Estimated by a model fitted to DFT

Task: estimate the ML-hybrid DFT (HSE06) result for Hf on Ga's site next to interstitial C in wurtzite GaN [P63mc].
Answer: pairing energy for Hf_Ga• + C_i• -> (Hf_Ga-C_i)•• (positive = bound) -0.23 eV

Q: What does ML-estimated hybrid DFT (HSE06) give for a vacancy of Ti next to interstitial Cr in anatase TiO2 [I41/amd] (remark: shallow levels aren't counted)?
A: The (-1/-2) level relative to the valence band maximum is 2.87 eV.

Task: estimate the estimated hybrid DFT (HSE06) result for aluminum-site scandium paired with aluminum-site tantalum (Sc_Al–Ta_Al) in w-AlN.
Answer: pairing energy for Sc_Al× + Ta_Al× -> (Sc_Al-Ta_Al)× (positive = bound) 0.42 eV

Task: estimate the ML-predicted hybrid DFT (HSE06) result for silicon-site nitrogen paired with potassium at an interstitial site (N_Si–K_i) in 4H-SiC (remark: shallow levels aren't counted).
Answer: (+2/+1) level's depth below the conduction band minimum 1.97 eV

Task: estimate the ML-estimated hybrid DFT (HSE06) result for oxygen-site nitrogen paired with oxygen-site nitrogen (N_O–N_O) in monoclinic HfO2 [P2_1/c, no. 14] (remark: shallow levels aren't counted).
Answer: (+1/-2) level relative to the valence band maximum 2.59 eV

Task: estimate the surrogate DFT (r2SCAN) result for Mn_i migration in bixbyite Y2O3 (q=+1).
Answer: migration barrier 1.17 eV

Task: estimate the ML-predicted hybrid DFT (HSE06) result for zirconium-vacancy-assisted migration of zirconium-site titanium in tetragonal ZrO2 (q=-4).
Answer: migration barrier 2.99 eV

Task: estimate the ML-hybrid DFT (HSE06) result for Ge on Ga's site next to interstitial H in zinc-blende GaAs [F-43m] (remark: shallow levels aren't counted).
Answer: (+2/0) level relative to the valence band maximum 0.37 eV